compound & space group & system & functional & remark & result \\
\hline
monolayer ZrSe2 on Ir(100) & - & - & ML-r²SCAN+rVV10 & - & unrelaxed work of separation 1.80 J/m² \\
glassy HfO$_2$-Y$_2$O$_3$-Al$_2$O$_3$ (17 mol% Y$_2$O$_3$ and 8.8 mol% Al$_2$O$_3$, balance HfO$_2$) & - & - & ML-r²SCAN+rVV10 & a learned potential made the glass & Young's modulus 139 GPa \\
P-4m2 HgCdTe2(001) [zincblende (100)] on P-3m1 CaZn2As2(0001) & - & - & ML-r²SCAN+rVV10 with HSE06 band edges & - & valence offset (film less substrate) -0.61 eV \\
Ce2Rh3Si5 & Ibam & neutral Si vacancy, Si-rich & ML-r²SCAN & - & formation energy 2.06 eV \\
As(01$\bar{1}$2) contact to ML SnO & - & - & ML-r²SCAN+rVV10 & - & unrelaxed work of separation 0.28 J/m² \\
monoclinic MnZn$_2$Si$_6$Au$_2$ & C2/m & - & ML-r²SCAN & - & plasma frequency 2.77 eV \\
orthorhombic YRhZn & Pnma & - & ML-GGA-PBEsol & - & formation energy -0.70 eV per atom \\
O in Ta at 500 K & - & - & ML-r²SCAN & - & free energy of segregation to grain boundaries -1.40 eV \\
glassy Ge$_{36}$Se$_{32}$S$_{16}$Te$_{16}$ & - & - & ML-r²SCAN+rVV10 & a learned potential made the glass & formation energy -0.14 eV/atom \\
Y6Hf2Ga3S13 & C2/m & - & ML-r²SCAN+D4 & - & estimated band gap 0.00 eV \\
CuAl$_2$(101) contact on HfS$_2$(0001) & - & - & ML-r²SCAN+rVV10 with HSE06 band edges & this method failed a lab check & electron barrier 0.23 eV \\
tetragonal BeCdSi$_2$P$_4$ & I$\bar{4}$ & - & ML-r²SCANh & - & static dielectric constant 10.6 \\
amorphous Al52Cr24Ga24 oxide & - & - & ML-r²SCAN & a learned potential made the glass & static dielectric constant 10.9 \\
Ge$_2$ON$_2$(110)/CuGaSe$_2$(110) & - & - & ML-r²SCAN+rVV10 with HSE06 band edges & - & valence offset (film less substrate) -2.12 eV \\
glassy La$_2$O$_3$-SiO$_2$-HfO$_2$ (26.2 mol% SiO$_2$ and 9.8 mol% HfO$_2$, balance La$_2$O$_3$) & - & - & ML-r²SCAN & a learned potential made the glass & static dielectric constant 22.5 \\
AgBaAlTe3 & Cmcm & - & ML-HSE & - & estimated band gap 0.78 eV \\